{"compound": "Pa2ZrN3", "space_group": "P4/mmm", "system": "neutral N vacancy, N-rich", "method": "ML-r2SCAN", "formation energy [eV]": 3.95}